Estimated by a model fitted to DFT

According to ML-estimated HSE06, the Se_O-V_O pair in monoclinic ZrO2 has a E_B (neutral) of 0.51 eV.
At the ML-estimated HSE06 level, Fe on Si's site next to Ga on Si's site in α-quartz SiO2 shows a binding energy of the pair in charge state -2 of -1.11 eV.
At the ML-HSE06 level, an interstitial Fe atom paired with the Ru_Si substitutional defect at nearest-neighbour distance in SiGe, ordered as zinc blende (the real alloy is random) shows an energy released by the reaction Ru_Si(+1) + Fe_i(+1) → Ru_Si–Fe_i(+2) of 0.17 eV.
According to ML-estimated HSE06, C on Hf's site next to interstitial Li in monoclinic HfO2 has an energy lowering upon pairing, C_Hf(-4) + Li_i(+1) → C_Hf–Li_i(-3) of 2.8 eV.
At the estimated HSE06 level, a Fe atom at an interstitial site next to a H atom at an interstitial site in theta-Al2O3 shows an energy gain upon Fe_i(+2) + H_i(+1) → Fe_i–H_i(+3) of -0.95 eV.
At the estimated HSE06 level, Se on N's site next to interstitial Mn in α-GaN shows a binding energy for all-neutral constituents of -0.03 eV.
According to surrogate HSE06, the nearest-neighbour pair of one B atom in place of a host Si atom and the N_i defect in diamond cubic Si has a charge-neutral pair binding energy of 1.73 eV.
At the ML-HSE06 level, one Ta atom in place of a host Ca atom and a single Sc atom replacing Ca on neighbouring sites in α-CaF2 shows a binding energy for E_F pinned at mid-gap of -0.43 eV.
At the ML-estimated HSE06 level, the Hf_In-Zr_Zn pair in InGaZnO4 (P2/m) (an ordered alloy) shows an equilibrium binding energy at the conduction band's bottom of -0.32 eV.
At the estimated HSE06 level, the O_C-K_i pair in 4H-SiC (P63mc) shows a binding energy associated with O_C(+1) + K_i(+1) → O_C–K_i(+2) of 0.12 eV.
According to surrogate HSE06, a complex of Mo occupying one Ga site and a single C atom replacing Ga at nearest-neighbour separation in beta-Ga2O3 has a binding energy of the neutral pair of 0.35 eV.
According to estimated HSE06, the nearest-neighbour pair of one La atom in place of a host Zn atom and P occupying one Zn site in zinc-blende ZnS (F-43m) has a binding energy (positive if they attract) (La_Zn(+1) + P_Zn(+1) → La_Zn–P_Zn(+2)) of -0.03 eV.
According to estimated HSE06, a complex of Ti in place of one Sn atom and Zn in place of one Sn atom in rutile SnO2 has a binding energy with pair and constituents neutral of 0.73 eV.
At the ML-predicted HSE06 level, the Ga_N-P_N complex in wurtzite AlN shows a pair binding energy at total charge 0 of 0.58 eV.
At the ML-predicted HSE06 level, a vacancy left by a missing Mo atom next to In at a site normally held by Mo in bulk 2H-MoS2 shows a binding energy (positive if they attract) (In_Mo(-1) + v_Mo(0) → In_Mo–v_Mo(-1)) of 0.97 eV.
According to ML-predicted HSE06, an O interstitial beside Zn at a B site in h-BN has a binding energy of the +1 complex of 1.31 eV.
According to ML-HSE06, the Al_Si-Sb_Si pair in β-Si3N4 has a binding energy evaluated at the conduction band's bottom of -1.19 eV.
At the ML-predicted HSE06 level, substitutional Re on the Zr site immediately neighbouring Sr at a site normally held by Zr in zircon, ZrSiO4 shows an energy released by the reaction Re_Zr(+3) + Sr_Zr(-2) → Re_Zr–Sr_Zr(+1) of 1.82 eV.
According to ML-estimated HSE06, one N atom in place of a host Ge atom paired with one Zn atom in place of a host Ge atom at nearest-neighbour distance in germanium has a charge-conserving binding energy for N_Ge(+1) + Zn_Ge(-2) → N_Ge–Zn_Ge(-1) of 1.41 eV.